ML-HSE06 gives Y5Mo2S2N5 in #174 a predicted E_gap of 0.0 eV.